Estimated by a model fitted to DFT

monoclinic HfO2 (P21/c), 1NN complex of La substituting for Hf with one Be atom in place of a host Hf atom by estimated HSE06 (remark: shallow levels aren't counted) → E(+2/+1) − E_VBM 0.16 eV
corundum (Al2O3), Br_O substitutional defect next to interstitial Ni by estimated HSE06 (remark: shallow levels aren't counted) → ε(+1/0) referenced to the valence band edge 7.06 eV